Machine-learning estimates for materials that may not exist:

Pm-3m Ti3AlC(100) on P42/mnm SnO2(100)
functional: ML-r2SCAN+rVV10
remark: this method failed a lab check
work of separation W_sep: 3.9 J/m2